{"formula": "Hf2MoGa", "sg": "P4/mmm", "xc": "ML-DFT-r2SCAN", "longitudinal sound speed [km/s]": 4.40}
{"formula": "Th3Ta8Ge9Ru2Rh3", "sg": "R-3, no. 148", "xc": "ML-DFT-r2SCAN", "interband ε2 (1.5 eV)": 24.8}
{"formula": "Ti2VCu", "sg": "P4/mmm", "xc": "ML-DFT-r2SCAN", "largest spin moment within a sphere [μB]": 1.94}
{"formula": "BaPtZnGa", "sg": "R3m, no. 160", "xc": "ML-DFT-r2SCAN", "estimated band gap with spin-orbit coupling [eV]": 0.00}
{"formula": "Zr3PdGa3", "sg": "Cmcm, no. 63", "xc": "ML-DFT-r2SCAN", "states at Fermi level [per eV per atom]": 0.590}
{"formula": "Sr2Mg3N3F", "sg": "R-3m, no. 166", "xc": "ML-r2SCAN + spin-orbit coupling", "conduction spin splitting [meV]": 0.0}
{"formula": "MgS0.4375Se0.4375Te0.125/Al0.375Ga0.625As0.3125Sb0.6875 heterostructure, coherently strained to (110)-oriented InP", "xc": "ML-HSE06 + spin-orbit coupling", "estimated second layer's gap [eV]": 1.09}
{"formula": "Sr2MnMgPt4", "sg": "Amm2, no. 38", "xc": "ML-DFT-r2SCAN", "mean interband ε2 from 800 to 2500 nm": 30.3}